Values estimated by a neural network for known or invented materials (not first-principles results).

formula & symmetry & system & method & remark & result \\
\hline
Sn7TiO16 & No. 71 & O vacancy defect (v_O), at the defect's most favorable μ limit & ML-r2SCAN with HSE06 band edges & further charges may be stable & ΔE_f(q = +2) with the Fermi energy at the VBM -3.47 eV \\
Ir8Pd7PbF64 & No. 2 & - & ML-r2SCAN+U+rVV10 & - & energy gain of the FM state over the most stable alternative spin configuration -2 meV per magnetic atom \\
NiPd(BO3)2 & No. 148 & evaluated at temperature T = 300 K & ML-r2SCAN+U & - & median mean free path of heat carriers 82 nm \\
MgZn2W3Se3S9 & No. 156 & evaluated at temperature T = 300 K & ML-r2SCAN+rVV10 & - & heat capacity at constant volume (C_v) 1.72 MJ/(m³ K) \\
Ni2Rh & No. 71 & - & ML-r²SCAN & - & reflectivity (550 nm) 70.0 % \\
TeSF2 & No. 29 & - & ML-r2SCAN+rVV10 & - & electron effective mass along [001] 1.10 m0 \\
BaSm2Be2Zn3GeO11 & No. 1 & - & ML-r²SCAN & - & largest energy harvesting figure of merit e_31,f²/ε 3.81 GPa \\
CuTaTe2 & R3m & - & ML-r2SCAN+rVV10 & - & net spin moment 0.000 μB per atom \\
Y9Th2Ga3Ni3S25 & No. 143 & evaluated at temperature T = 300 K & ML-r²SCAN & - & percentage contribution of four-phonon processes to the scattering of heat-carrying phonons 5.77 \\
CaAg2PuF8 & No. 2 & - & ML-r2SCAN shifted to the HSE06 gap & - & 589 nm refractive index 1.74 \\
film of Zr3GeO8(001) on Ge(100) & - & - & ML-r2SCAN+rVV10 & - & interfacial dipole energy -0.21 eV \\
Lu4NaSnO & No. 12 & - & ML-r²SCAN & - & resistivity × MFP, worst axis 58 ×10⁻¹⁶ Ω m² \\